In place of calculations or measurements, all entries below give a machine-learned model's estimate of what the named method would yield. Some random noise has been added.

For reference, the ML-estimated HSE06 hybrid DFT binding energy of the complex for neutral defects (positive if bound) for Te on O's site next to interstitial F in rutile SnO2 (P42/mnm) is 1.80 eV.
At the ML-estimated HSE06 hybrid DFT level, the binding energy (positive if they attract) (between neutral defects) for Fe on Si's site next to Mg on Si's site in diamond cubic Si (Fd-3m) is about 1.0 eV.
The association energy for neutral pair from neutral constituents (positive if bound) that ML-estimated HSE06 hybrid DFT assigns to the Ti-N pair (Ti_Zr–N_i) in ordered Hf0.5Zr0.5O2 (Pc, monoclinic, ordered mixed crystal) is 1.2 eV.
We report the ML-estimated r2SCAN meta-GGA minimum segregation energy (interface minus semiconductor interior, at the most favourable site) for an interface between LaSi2 and SiGe(001) containing substitutional P on the Si site (remark: an idealized interface) as -1.5 eV.
For the SeAs3V cluster in Si, the total binding energy (neutral cluster relative to all its separate neutral parts, positive if bound) expected from ML-estimated HSE06 hybrid DFT is 8.0 eV.
In the ML-estimated r2SCAN+rVV10 description of Pt-ended PtCoO2(0001) (delafossite type) coated with Au(111), with 2.1e14 atoms/cm² of B at the boundary (remark: this method has passed no lab check, and failed one on pairs that react), the interfacial work of separation (both surfaces relaxed, impurity retained by the one that binds it more strongly) is about 3.3 J m-2.
For the interface segregation energy for an extra Al atom between lattice sites where a-La2O3 meets Ge(001) (remark: an idealized interface; a learned potential made the glass), the ML-estimated r2SCAN meta-GGA value is -6.08 eV.
ML-estimated HSE06 hybrid DFT | the AlN2V cluster in diamond-cubic Ge (Fd-3m) | full dissociation energy (cost of separating the cluster into a vacancy and individual dopants, all neutral) | about 3.8 eV
When H at an interstitial site at the junction of Fe3Si and Si(111) (remark: an idealized interface) is treated with ML-estimated r2SCAN meta-GGA, the segregation energy (final minus initial energy as the dopant leaves the semiconductor interior for the best interface site) is -1.1 eV.
Applied to the Li–Zn complex (Li_i–Zn_i) in bixbyite In2O3, ML-estimated HSE06 hybrid DFT gives the pair binding energy (> 0 is attractive) for neutral defects as about -0.06 eV.
The ML-estimated r2SCAN meta-GGA prediction for the segregation energy (final minus initial energy as the dopant leaves the semiconductor interior for the best interface site) of an extra Zr atom between lattice sites placed at the Y3Ge5 (AlB2 type with ordered vacancies)-on-Si(111) interface (remark: an idealized interface) is about -0.68 eV.
For a system consisting of Ru(0001) on O-ended PdCoO2(0001) (delafossite type) with 4.2e14 Ti atoms per square centimetre where the two meet (remark: this method has passed no lab check, and failed one on pairs that react), the ML-estimated r2SCAN+rVV10 interfacial work of separation (both surfaces relaxed, impurity retained by the one that binds it more strongly) is 3.2 J m-2.
We report the ML-estimated HSE06 hybrid DFT binding energy Eb (positive = bound) for neutral pair from neutral constituents for the aluminum-platinum pair (Al_i–Pt_Si) in zinc-blende SiGe (#216, ordered alloy) as 2.0 eV.
